ML-r²SCAN+rVV10 predicts that 4H SiC(11-20) with a monoclinic HfO2(10-1) overlayer, lattice match 2 (remark: this method failed a lab check) has an interfacial work of separation of 2.3 J/m².
ML-r²SCAN with HSE06's shift predicts that amorphous hafnium zirconium aluminum silicon oxynitride (Zr/(Hf+Zr+Al+Si) = 0.21, Al/(Hf+Zr+Al+Si) = 0.17, Si/(Hf+Zr+Al+Si) = 0.06, N/(N+O) = 0.49) (remark: a learned potential made the glass; this method failed a lab check) has a predicted Tauc gap of 3.3 eV.
ML-r2SCAN meta-GGA predicts that ZrZn on ZnTe(110) has an areal energy density of the interface of 0.5 J/m².
ML-HSE06 hybrid DFT gives a-Te0.71Ta0.19Ti0.1O2.1 (remark: a learned potential made the glass) a predicted Eg (with band tails) of 3.5 eV.
ML-r²SCAN+U gives GaO2 [P4/mnc] a shear modulus of 75 GPa.
ML-r²SCAN+rVV10 with HSE06 band edges predicts that tetragonal CuGaS2(101) with a hexagonal LiO(10-12) overlayer has a band offset VBM(LiO) − VBM(CuGaS2) of -1.5 eV.
ML-r²SCAN with HSE06 band edges predicts that the 6H-SiC(0001)–NbPtSi interface (remark: this method failed a lab check) has an electron barrier height of 1.3 eV.
ML-r2SCAN meta-GGA predicts that the (10-12) surface plane of Cs2Ge4O7 [P-3m1] has a γ_surf of 0.6 J/m².